Estimates, from a fitted model

For each compound: ML-estimated bandgap [eV]; ML-estimated enthalpy of formation from the elements [eV/atom]; ML-estimated bulk modulus K [gigapascals]; ML-estimated shear modulus [GPa]
NaLuTe$_{2}$O$_{6}$ is 3.93 -2.0 43.3 25.6
Cu$_{6}$Ge$_{6}$O$_{24}$Li$_{12}$ is 3.13 -1.9 86 42.8
Fe$_{0.3}$Sr$_{0.7}$O is 1.57 -2.6 101 56
Zn$_{0.06}$Mg$_{0.94}$O is 7.24 -3.1 162 122
MnIn$_{2}$PbSe$_{5}$ is 1.38 -0.63 35.4 16.4
BaCuPrSe$_{3}$ is 1.90 -1.8 47.3 25.4
Cu$_{1.2}$Ag$_{0.8}$ZnSnS$_{4}$ is 1.54 -0.55 64 25.0
V$_{3}$Cd$_{3}$BiO$_{12}$ is 2.67 -2.0 95 33.1